# Neural-network predictions for real and hypothetical materials

Calculations on orthorhombic La8Sc3In3Pd4 (space group Immm) with ML-r2SCAN yield an intraband plasma frequency of 1.75 eV.

With ML-r2SCAN, we obtain for YTiRuPt (space group P4mm) an intraband plasma frequency of 4.50 eV.

Calculations on rhombohedral CaTi2SiNi (space group R3m) with ML-r2SCAN yield an intraband plasma frequency of 2.35 eV.

Calculations on BaPt4Al6 (space group P-6m2) with ML-r2SCAN yield an intraband plasma frequency of 4.69 eV.

With ML-r2SCAN, we obtain for trigonal Zr6Mn5B17W2 (space group P3) an intraband plasma frequency of 1.93 eV.

Calculations on orthorhombic ordered Na0.25K0.75IrO3 (space group Immm) with ML-r²SCAN+U yield an intraband plasma frequency of 1.90 eV.

With ML-r²SCAN+rVV10, we obtain for monoclinic Na2Sb3Te6 (space group C2/m) an intraband plasma frequency of 2.30 eV.

With ML-r2SCAN, we obtain for orthorhombic AuNi3 (space group Pmmn) an intraband plasma frequency of 5.40 eV.

Calculations on ZrAl2Ni4GeN2 (space group Cmm2) with ML-r2SCAN yield an intraband plasma frequency of 2.94 eV.

Calculations on tetragonal ZrPt6Ga (space group P4/mmm) with ML-r2SCAN yield an intraband plasma frequency of 3.38 eV.

Calculations on tetragonal O2PtBi (space group P4/mmm) with ML-r2SCAN yield an intraband plasma frequency of 4.78 eV.

Calculations on monoclinic Tl2Pd3O8 (space group C2/m) with ML-r2SCAN yield an intraband plasma frequency of 1.21 eV.

Calculations on orthorhombic PdIn14Sn (space group Amm2) with ML-r2SCAN yield an intraband plasma frequency of 6.08 eV.

With ML-r2SCAN, we obtain for tetragonal CoIn4 (space group P4/mmm) an intraband plasma frequency of 4.77 eV.

With ML-r2SCAN, we obtain for rhombohedral EuZrOTe2 (space group R3) an intraband plasma frequency of 0.36 eV.

With ML-r²SCAN+rVV10, we obtain for orthorhombic Tm2ZnSe (space group Cmcm) an intraband plasma frequency of 3.46 eV.